Estimates only: a machine-learned model predicted what each named method would give, and no value below is a calculation or measurement. Some random noise has been added.

Modelling the 1NN complex of an extra S atom between lattice sites with interstitial Cr in ZrO2 with ML-predicted HSE06, one finds that the neutral-state binding energy is 3.15 eV.
Using ML-predicted r2SCAN, we find that the segregation energy for a single Zr interstitial at the plane of contact between Ta2B and Si(110) (remark: an idealized interface) is -1.8 eV.
The ML-predicted HSE06 result for the association energy (energy released on pairing, with all species neutral) of the N_S substitutional defect immediately neighbouring Al at an interstitial site in ZnS is 5.0 eV.
Q: What is the ML-predicted HSE06 incremental interstitial binding energy for Ni at an interstitial site trapped by a dopant-vacancy complex of composition N2V in Si (remark: all defects neutral)? A: 1.75 eV.
ML-predicted HSE06 | the 1NN complex of an extra Pd atom between lattice sites with a substitutional Cu atom in C (Fd-3m) | neutral-pair binding energy | 5.6 eV
